Learned estimates of DFT results for known or invented materials (not first-principles results)

Ga2GeS [I-42d], S-on-Ga antisite by ML-HSE06 (remark: further charges may be stable) → transition level above valence band (+1/0) 0.17 eV
1L PdSe2/Cd(0001) by ML-r2SCAN+rVV10 → unrelaxed work of separation 0.52 J/m²
InP/GaAs0.1875P0.375Sb0.4375 heterojunction on a (110) InAs substrate by ML-HSE06 + spin-orbit coupling (remark: this method failed a lab check) → electron barrier from the first layer into the second 0.06 eV
Na0.5K0.5TaO3/SrGe0.75Zr0.25O3 heterojunction on a (001) KNbO3 substrate by an ML model of a dielectric-dependent hybrid + spin-orbit coupling (remark: this method failed a lab check) → hole barrier from the first layer into the second -0.22 eV
a-Al43.6O38.3N18 by ML-r2SCAN+rVV10 (remark: a learned potential made the glass) → density 3.10 g/cm³
Ta(110)/SnO(001) interface by ML-r2SCAN+rVV10 with HSE06 band edges → electron barrier -0.13 eV
amorphous Si45H27N28 at 1.903 g/cm³ by ML-r2SCAN+rVV10 (remark: a learned potential made the glass) → formation energy -0.41 eV/atom
CdTe(001)–VSi2 interface by ML-r2SCAN with HSE06 band edges (remark: this method failed a lab check) → electron barrier 0.42 eV
Bi2InSe4I [Cmcm] by ML-r2SCAN+rVV10 → bulk modulus 31.5 GPa
amorphous germanium-arsenic-selenium-sulfur (12 at.% Ge, 48 at.% As, 26 at.% Se and 14 at.% S) by an ML model of a learned potential → density 4.05 g/cm³
amorphous SiO2/HfO2 with an oxide layer of 50% Ag and 50% Dy by ML-r²SCAN (remark: a learned potential made the glass; this method failed a lab check; the HfO2 is largely crystalline) → threshold shift -0.835 V
amorphous germanium-silicon-antimony-tellurium-selenium (35 at.% Ge, 5 at.% Si, 6 at.% Sb, 12 at.% Te and 42 at.% Se) by ML-r2SCAN+D3 (remark: a learned potential made the glass) → formation energy -0.12 eV/atom
Sr5LaYPd17 [Cmm2] by ML-r²SCAN → bulk modulus 97 GPa
IrPd2Au [P4/mmm] by ML-r²SCAN → predicted band gap 0.00 eV
P63mc ZnO(0001)A on Pm-3m CsPbCl3(100) by ML-r2SCAN+rVV10 (remark: this method failed a lab check) → work of separation 1.14 J/m²
a-Ba18.6Si16.2Ti4.7O60.5 by ML-r2SCAN+rVV10 (remark: a learned potential made the glass) → density 4.23 g/cm³
a-ZrO2 covered by Ca3Au, with 2 interfacial O atoms per nm² by ML-r²SCAN (remark: a learned potential made the glass) → unrelaxed work of separation 3.35 J/m²
Ca2Pd2Al [Fdd2], vacancy-mediated Ca self-diffusion, path: the easiest by ML-r2SCAN on a learned potential's paths → migration barrier 0.52 eV
a-Si29.1Al6O60.4N4.5 by ML-r²SCAN (remark: a learned potential made the glass) → static dielectric constant 4.51
Ti4Rh15Sn (100) [P4/mmm] by an ML model of the study of adsorption in HSE06+D4 (starting from r2SCAN+rVV10's structures) → adsorption energy of Cl by HSE06+D4 -2.16 eV
CuCaGa2Si3BN8 [Pc] by ML-r²SCAN → electronic permittivity by r2SCAN 5.03
K2Ca2OS2 [C2/m] by ML-HSE06 → predicted band gap 3.93 eV
Ca3Sb6Si4O26 [P-62m] by ML-HSE06 → predicted band gap 4.58 eV
Pb(100) [Fm-3m]/HfSiO4(110) [I4_1/amd], coincidence cell 2 by ML-r2SCAN+rVV10 with HSE06 band edges (remark: this method failed a lab check) → electron barrier 1.84 eV